ML-r2SCAN with HSE06 band edges gives WIr3 on ZnTe(001) (remark: this method failed a lab check) a Schottky barrier Φn of 1.55 eV.

ML-r2SCAN with HSE06 band edges gives an ErBi/Ga2AsSb (001) Schottky contact (remark: this method failed a lab check; 4f levels left out) a Schottky barrier Φn of 0.00 eV.

ML-r2SCAN with HSE06 band edges predicts that a V3Pd/Ge (001) Schottky contact (remark: this method failed a lab check) has a Schottky barrier Φn of 0.57 eV.

ML-r2SCAN with HSE06 band edges predicts that an Au2Pb/6H-SiC (0001) Schottky contact (remark: this method failed a lab check) has a Schottky barrier Φn of 1.30 eV.

ML-r2SCAN with HSE06 band edges predicts that a NbCrN/GaN (0001) Schottky contact (remark: this method failed a lab check) has a Schottky barrier Φn of 0.71 eV.

ML-r2SCAN with HSE06 band edges predicts that an AuCu/H-terminated diamond (110) Schottky contact (remark: this method failed a lab check) has a Schottky barrier Φn of 4.91 eV.

ML-r2SCAN with HSE06 band edges gives Ba on AlGaN2(000-1) (remark: this method failed a lab check) a Schottky barrier Φn of 2.68 eV.

ML-r2SCAN with HSE06 band edges gives a NbPtSi/Si (001) Schottky contact, with S segregated at the interface (remark: this method failed a lab check) a Schottky barrier Φn of 0.49 eV.

ML-r2SCAN with HSE06 band edges predicts that a Hf2Si/AlAs (001) Schottky contact (remark: this method failed a lab check) has a Schottky barrier Φn of 0.75 eV.

ML-r2SCAN with HSE06 band edges predicts that a ScNiSi/AlGaN2 (000-1) Schottky contact (remark: this method failed a lab check) has a Schottky barrier Φn of 1.86 eV.

ML-r2SCAN with HSE06 band edges gives a LaPt2/AlGaN2 (10-10) Schottky contact (remark: this method failed a lab check) a Schottky barrier Φn of 2.42 eV.

ML-r2SCAN with HSE06 band edges gives a Rh2Sb/4H-SiC (000-1) Schottky contact (remark: this method failed a lab check) a Schottky barrier Φn of 1.17 eV.

ML-r2SCAN with HSE06 band edges gives ScCo on ZnTe(001) (remark: this method failed a lab check) a Schottky barrier Φn of 0.96 eV.

ML-r2SCAN with HSE06 band edges gives a MoB/6H-SiC (0001) Schottky contact (remark: this method failed a lab check) a Schottky barrier Φn of 0.97 eV.

ML-r2SCAN with HSE06 band edges gives a ZrNi2Ga/α-Ga2O3 (0001) Schottky contact (remark: this method failed a lab check) a Schottky barrier Φn of 0.17 eV.

ML-r2SCAN with HSE06 band edges predicts that W5Si3 on Si(110) (remark: this method failed a lab check) has a Schottky barrier Φn of 0.54 eV.

ML-r2SCAN with HSE06 band edges gives Cu2Sb on GaP(001) (remark: this method failed a lab check) a Schottky barrier Φn of 1.30 eV.

ML-r2SCAN with HSE06 band edges predicts that an IrSn2/GaAs (110) Schottky contact (remark: this method failed a lab check) has a Schottky barrier Φn of 0.76 eV.

ML-r2SCAN with HSE06 band edges predicts that Be on ZnO(000-1) (remark: this method failed a lab check) has a Schottky barrier Φn of -0.15 eV.

ML-r2SCAN with HSE06 band edges predicts that Hf3Rh5 on SiGe(001) (remark: this method failed a lab check) has a Schottky barrier Φn of 0.69 eV.

ML-r2SCAN with HSE06 band edges gives a PtAl2/4H-SiC (0001) Schottky contact (remark: this method failed a lab check) a Schottky barrier Φn of 1.58 eV.

ML-r2SCAN with HSE06 band edges gives a TaPt3/GaAs (001) Schottky contact (remark: this method failed a lab check) a Schottky barrier Φn of 0.65 eV.

ML-r2SCAN with HSE06 band edges gives a PtSi/4H-SiC (0001) Schottky contact (remark: this method failed a lab check) a Schottky barrier Φn of 1.83 eV.

ML-r2SCAN with HSE06 band edges gives a W2B/GaAs (001) Schottky contact (remark: this method failed a lab check) a Schottky barrier Φn of 0.62 eV.

ML-r2SCAN with HSE06 band edges gives a Zr2Si/AlN (0001) Schottky contact (remark: this method failed a lab check) a Schottky barrier Φn of 2.48 eV.

ML-r2SCAN with HSE06 band edges gives a TaPt3/InP (001) Schottky contact (remark: this method failed a lab check) a Schottky barrier Φn of 0.41 eV.

ML-r2SCAN with HSE06 band edges gives a W2B/Si (111) Schottky contact (remark: this method failed a lab check) a Schottky barrier Φn of 0.52 eV.

ML-r2SCAN with HSE06 band edges gives a Pt2Sn3/Ge (001) Schottky contact (remark: this method failed a lab check) a Schottky barrier Φn of 0.69 eV.

ML-r2SCAN with HSE06 band edges gives a PtTe2/3C-SiC (001) Schottky contact (remark: this method failed a lab check) a Schottky barrier Φn of 0.38 eV.

ML-r2SCAN with HSE06 band edges gives PtSb on GaN(000-1) (remark: this method failed a lab check) a Schottky barrier Φn of 1.81 eV.

ML-r2SCAN with HSE06 band edges gives a Zr5Si3/c-BN (001) Schottky contact (remark: this method failed a lab check) a Schottky barrier Φn of 3.13 eV.

ML-r2SCAN with HSE06 band edges predicts that a Ni3Si/ZnO (0001) Schottky contact (remark: this method failed a lab check) has a Schottky barrier Φn of 0.07 eV.